Formula & Space group & Theory & Result \\
\hline
SrTi5Ga7 & Imm2 & ML-r2SCAN & ε″ (interband, 0.75 eV) 42.4 \\
BaInGeBr4Cl & P-1 & ML-r²SCAN+rVV10 & DOS-weighted average phonon frequency ωav 91 1/cm \\
V2Ir3Ga & P4/mmm & ML-r2SCAN & largest intraband plasma frequency 5.27 eV \\
ZrTiAg & P4/nmm, No. 129 & ML-r2SCAN & reflectance at 450 nm 58.7 % \\
ordered Ba0.75Sr0.25PO3 & Fd-3m, No. 227 & ML-r²SCAN+U & predicted smallest direct band-gap energy Eg,dir 5.02 eV \\
LiCa2ReSe6 & P4/mmm, No. 123 & ML-r2SCAN & specific isochoric heat capacity cv at T = 298 K 0.322 J g⁻¹ K⁻¹ \\
Dy2Mg9Ni8Ir4Pd4 & C2/m & ML-r2SCAN & ε″ (interband, 1.5 eV) 28.4 \\
Sr2Ga2Si2GeBi2 & C2, No. 5 & ML-r²SCAN+rVV10 & energy of formation including the spin-orbit interaction -0.32 eV atom⁻¹ \\
Sc2NiCo & P21/m, No. 11 & ML-r2SCAN & ε″ (interband, 1 eV) 37.8 \\
SrSnSTe & Pnma, No. 62 & ML-r²SCAN+rVV10 & Debye temperature from the mean phonon frequency 235 K \\
Al2SeS2 & I41md, No. 109 & ML-HSE06 & index of refraction (n) 2.09 \\
Mg2PdSb6 & I4122, No. 98 & ML-r²SCAN+rVV10 & magnetic moment per atom 0.000 μB/atom \\
Rb4Ga3Ge4SbCl24 & P312, No. 149 & ML-r²SCAN+rVV10 & electron density-of-states effective mass 3.2 m0 \\
TiPuO4 & Cmmm, No. 65 & ML-r2SCAN & electron density-of-states effective mass 3.9 m0 \\
Hf4Mo3N7 & Cmme & ML-r2SCAN & elastic constant C12 178 GPa \\
InP0.0625Sb0.9375/Hg0.3125Cd0.625Mg0.0625Se0.0625Te0.9375 on CdTe(001) & - & ML-HSE06 with spin–orbit coupling & predicted energy gap of Hg0.3125Cd0.625Mg0.0625Se0.0625Te0.9375 0.73 eV \\